Surrogate-model predictions

* HfZrO4 (space group Pc), Re on Zr's site next to interstitial O, an ordered alloy: ML-HSE binding energy of the complex (positive if bound) for neutral defects 2.79 eV
* zincblende ZnS, migration of the Ta$_{Zn}$–V$_{Zn}$ pair, q=-2: ML-HSE migration barrier 1.63 eV